Machine-learning estimates, not calculations

crystal  functional  remark  result
Cu2GeTe3(010) (Imm2)/PdCoO2(0001) (R-3m) stack  ML-predicted r2SCAN+rVV10  -  ideal work of separation (W_sep) 2.5 J m-2
ErAs(100) (Fm-3m)/MgAg(111) (Pm-3m) stack  ML-predicted r2SCAN+rVV10  -  ideal work of separation (W_sep) 1.4 J m-2
Ru(10-10) (P6_3/mmc)/CaGeN2(100) (I-42d) stack  ML-predicted r2SCAN+rVV10  this method failed a lab check: work of separation  ideal work of separation (W_sep) 3.6 J m-2
Au(100) (Fm-3m)/InP(100) (F-43m) stack  ML-predicted r2SCAN+rVV10  this method failed a lab check: work of separation  ideal work of separation (W_sep) 2.1 J m-2
Cu3TaS4(110) (P-43m)/Sr3BiN(110) (Pm-3m) stack  ML-predicted r2SCAN+rVV10  -  ideal work of separation (W_sep) 1.5 J m-2
Pt(111) in contact with ThO2(110)  ML-predicted r2SCAN+rVV10  this method failed a lab check: a work of adhesion's change between two substrates  separation work 1.3 J m-2
Ca2Ge(100) (Pnma)/HgCdTe2(001) (P-4m2) [zincblende (100)] stack  ML-predicted r2SCAN+rVV10  -  ideal work of separation (W_sep) 1.3 J m-2
Sr(0001) (P6_3/mmc)/NbN(100) (Fm-3m) stack  ML-predicted r2SCAN+rVV10  -  ideal work of separation (W_sep) 1.2 J m-2
TiAl(101) in contact with WO2(100)  ML-predicted r2SCAN+rVV10  this method has passed no lab check, and failed one on pairs that react  separation work 2.5 J m-2
PrB6(111) (Pm-3m)/MgNb2O6(100) (Pbcn) stack  ML-predicted r2SCAN+rVV10  this method failed a lab check: work of separation  ideal work of separation (W_sep) 1 J m-2
BaCO3(101) (Pnma)/ZnS(100) (F-43m) stack  ML-predicted r2SCAN+rVV10  -  ideal work of separation (W_sep) 0.7 J m-2
SrMg(110) (Pm-3m)/MgRh2O4(100) (Fd-3m) stack  ML-predicted r2SCAN+rVV10  this method failed a lab check: work of separation  ideal work of separation (W_sep) 4.7 J m-2
ScTaO4(010) (P2/c)/InTaO4(010) (P2/c) stack  ML-predicted r2SCAN+rVV10  -  ideal work of separation (W_sep) 2.2 J m-2
Pd4S(100) (P-42_1c)/LaCrO3(100) (Pnma) stack  ML-predicted r2SCAN+rVV10  this method failed a lab check: work of separation  ideal work of separation (W_sep) 1.7 J m-2
Ir(001) in contact with Bi2O3(−101)  ML-predicted r2SCAN+rVV10  this method failed a lab check: a work of adhesion's change between two substrates  separation work 1.6 J m-2
InI(010) (Cmcm)/ZnSb2O6(100) (P4_2/mnm) stack  ML-predicted r2SCAN+rVV10  -  ideal work of separation (W_sep) 0.6 J m-2
Ni2Si(100) (Pnma)/CsCl(110) (Pm-3m) stack  ML-predicted r2SCAN+rVV10  this method failed a lab check: work of separation  ideal work of separation (W_sep) 0.7 J m-2
C(111) (Fd-3m)/ZnTiO3(0001) (R-3) stack  ML-predicted r2SCAN+rVV10  -  ideal work of separation (W_sep) 0.7 J m-2
Pd(100) (Fm-3m)/TaB(010) (Cmcm) stack  ML-predicted r2SCAN+rVV10  -  ideal work of separation (W_sep) 5.4 J m-2
Fd-3m TiW(100) [bcc (100)] on Pm-3m CoAl(110)  ML-predicted r2SCAN+rVV10  -  ideal work of separation (W_sep) 3.9 J m-2
Ru(0001) (P6_3/mmc)/GdAlO3(110) (Pnma) stack  ML-predicted r2SCAN+rVV10  this method failed a lab check: work of separation  ideal work of separation (W_sep) 1.4 J m-2
P42/mnm CoGa3(001) on Fm-3m Co2FeSi(100)  ML-predicted r2SCAN+rVV10  -  ideal work of separation (W_sep) 3.7 J m-2
Mo3B2(100) (P4/mbm)/RuIn3(001) (P4_2/mnm) stack  ML-predicted r2SCAN+rVV10  this method failed a lab check: work of separation  ideal work of separation (W_sep) 3 J m-2
TaIr3(111) (Pm-3m)/HfIr3(111) (Pm-3m) stack  ML-predicted r2SCAN+rVV10  -  ideal work of separation (W_sep) 6.5 J m-2
Sb(0001) on Ti2N(110) (anti-rutile structure)  ML-predicted r2SCAN+rVV10  this method has passed no lab check, and failed one on pairs that react  separation work 2.3 J m-2
Co2FeAl(110) (Fm-3m)/Bi2O2Se(112) (I4/mmm) stack  ML-predicted r2SCAN+rVV10  this method failed a lab check: work of separation  ideal work of separation (W_sep) 1.4 J m-2
Pnma GeS(001) on Pnnm RuSb2(110)  ML-predicted r2SCAN+rVV10  -  ideal work of separation (W_sep) 0.5 J m-2
LaRh2(111) (Fd-3m)/Ti3O(10-10) (P-31c) stack  ML-predicted r2SCAN+rVV10  -  ideal work of separation (W_sep) 3.2 J m-2
Co2MnGa(110) (Fm-3m)/BaSnO3(110) (Pm-3m) stack  ML-predicted r2SCAN+rVV10  this method failed a lab check: work of separation  ideal work of separation (W_sep) 2.3 J m-2
PdTe(0001) (P6_3/mmc)/BiVO4(010) (C2/c) stack  ML-predicted r2SCAN+rVV10  this method failed a lab check: work of separation  ideal work of separation (W_sep) 0.7 J m-2
HoS(100) (Fm-3m)/Cu2CdSnS4(001) (I-42m) stack  ML-predicted r2SCAN+rVV10  this method failed a lab check: work of separation  ideal work of separation (W_sep) 1.3 J m-2
Rh(110) (Fm-3m)/Ta2B(001) (I4/mcm) stack  ML-predicted r2SCAN+rVV10  -  ideal work of separation (W_sep) 5.9 J m-2